Output of a DFT surrogate for known or invented materials:

Calculations on tetragonal Ba₃Fe₄Zn₂As₄P₂ (I4mm) with ML-r²SCAN yield a T_Debye of 300 K.

With ML-r²SCAN+rVV10, we obtain for monoclinic C₁₀H₁₄NO₅P (P2₁) a T_Debye of 347 K.

Calculations on Hf2GaBe2 (P4/m) with ML-r²SCAN yield a T_Debye of 417 K.

With ML-r²SCAN+U, we obtain for monoclinic Ca₂NiTeO₆ (P2₁/c) a T_Debye of 558 K.

With ML-r²SCAN+U, we obtain for orthorhombic RaSrTm₄In₂O₁₀ (Pnma) a T_Debye of 386 K.

Calculations on orthorhombic La₄Ir₃Pd (Pmm2) with ML-r²SCAN yield a T_Debye of 167 K.

Calculations on rhombohedral InCo₂Ag₃S₄O₂ (R3̄m) with ML-r²SCAN yield a T_Debye of 310 K.

With ML-r²SCAN, we obtain for MnNiZn4 (P4/mmm) a T_Debye of 331 K.